amorphous Ga30As8Se62
functional: ML-r2SCAN+rVV10
remark: a learned potential made the glass
elastic modulus (E): 28.0 GPa

ScCl2F (space group Immm)
functional: ML-vdW-DF-cx
ΔEf: -2.86 eV atom⁻¹

Ca2Mg2Cd15 (space group R-3m), (10-11)-oriented surface
functional: ML-r2SCAN
surface energy: 0.69 J/m2

a-Ge22As36Sb15Te27 (at.%)
functional: ML-r2SCAN+rVV10
remark: a learned potential made the glass
elastic modulus (E): 29.7 GPa

a-Si58N42 (ρ = 2.514 g/cm³)
functional: ML-r2SCAN+rVV10
remark: a learned potential made the glass
formation energy per atom: -0.65 eV atom⁻¹

orthorhombic Na2PtO2(001)/cubic Ba3SnO(100)
functional: ML-r2SCAN+rVV10
remark: this method failed a lab check
work of separation W_sep: 0.94 J/m2

CsAtBr2 (space group R-3m)
functional: ML-HSE06
predicted band gap Eg: 2.76 eV

Ta3Au on AlP(001)
functional: ML-r2SCAN
interfacial energy: 0.92 J/m2

HfAl3CuNi (space group Pm)
functional: ML-r2SCAN
plasma frequency ωp: 3.64 eV

In0.625Ga0.375As0.125P0.875–AlSb heterointerface, strained to In0.375Ga0.625As (001)
functional: ML-HSE06 with spin–orbit coupling
remark: this method failed a lab check
valence band lineup (In0.625Ga0.375As0.125P0.875 measured from AlSb): -0.85 eV

Hf2ZrSnO8 (space group I-42m)
functional: ML-PBE0
clamped-ion dielectric permittivity ε(∞): 4.36

La2Pd2S5 (space group Cmcm)
functional: ML-r2SCAN
average lattice thermal conductivity κL at room temperature without isotope scattering (Boltzmann transport equation, r2SCAN): 2.15 W/mK

a-(SiO2)0.864(La2O3)0.068(Ta2O5)0.068
functional: ML-HSE06
remark: a learned potential made the glass
predicted band gap (tail states included): 5.51 eV

cubic SrMnO3(111)/orthorhombic Ca3Ti2O7(100) stack, coincidence cell 2
functional: ML-r2SCAN+rVV10 with HSE06 band edges
valence band lineup (SrMnO3 measured from Ca3Ti2O7): 0.33 eV

a-In52Si39S9 (at.%)
functional: ML-r2SCAN+rVV10
remark: a learned potential made the glass
dens.: 5.26 g cm⁻³

PdSc6Se8 (space group P-3m1)
functional: ML-r2SCAN
ΔEf: -1.78 eV atom⁻¹

Sr2Zn3O5 (space group Amm2)
functional: ML-r2SCAN, with HSE06's ε∞
total (electronic + ionic) dielectric constant: 12.7

a-Ta39B61 (at.%, ρ = 1.972 g/cm³)
functional: ML-r2SCAN+rVV10
remark: a learned potential made the glass
formation energy per atom: -0.30 eV atom⁻¹

PdGa3 (space group Im-3), (100)-oriented surface
functional: ML-r2SCAN
electron work function: 4.37 eV

Ca4OS3 (space group C2/m)
functional: ML-r2SCAN+rVV10
remark: without LO-TO splitting
highest optical phonon frequency at Γ: 403 1/cm

R-3m PdCoO2(0001) on R3m Sb2TeSe2(0001)
functional: ML-r2SCAN+rVV10 with HSE06 band edges
remark: this method failed a lab check
n-type SBH: -0.17 eV

CdSe (space group F-43m), Sn on Se's site, in the growth that favours it most
functional: ML-r2SCAN+rVV10 with HSE06 band edges
remark: further charges may be stable
formation energy with the Fermi level at midgap: 2.03 eV

CdTi4(AsO4)6 (space group P-1)
functional: ML-r2SCAN
electron band mass: 10.9 m_e

ZnAl2GeSb4 (space group C2)
functional: ML-r2SCAN+rVV10
predicted band gap Eg: 0.50 eV

amorphous Co53Fe37Hf10 alloy (at.%)
functional: ML-r2SCAN
remark: a learned potential made the glass
formation energy per atom: 0.01 eV atom⁻¹

a-(ZrO2)0.659(SiO2)0.242(La2O3)0.099
functional: ML-r2SCAN with HSE06's shift
remark: a learned potential made the glass; this method failed a lab check
predicted E_Tauc: 5.37 eV

NaSc3Cu5Ag (space group P21/m)
functional: ML-r2SCAN
predicted band gap Eg: 0.00 eV

P63mc MoN(11-20) on I4122 CdAs2(110)
functional: ML-r2SCAN+rVV10 with HSE06 band edges
remark: this method failed a lab check
n-type SBH: 0.11 eV

B2F7 (space group P2/m), (012)-oriented surface
functional: ML-r2SCAN+rVV10
surface energy: 0.10 J/m2

InTaCl6 (space group P312), (0001)-oriented surface
functional: ML-r2SCAN+rVV10
valence band maximum below the vacuum level: 6.64 eV

Ce(001)/LiF(001) (rock salt type)
functional: ML-r2SCAN+rVV10
remark: this method failed a lab check
work of separation W_sep: 0.32 J/m2

Mg2GeO4 (space group Imma)
functional: ML-r2SCAN
total (electronic + ionic) dielectric constant: 8.6